ML-r²SCAN gives K5Po8S10 (space group I4/m) a modulus of elasticity in shear of 10.7 GPa.

ML-r²SCAN predicts that Co3Ir5 (space group Amm2) has a modulus of elasticity in shear of 144 GPa.

ML-r²SCAN predicts that Ca2Zn2PdPt (space group Pnma) has a modulus of elasticity in shear of 26.6 GPa.

ML-r²SCAN predicts that Al3Cu4 (space group Immm) has a modulus of elasticity in shear of 54 GPa.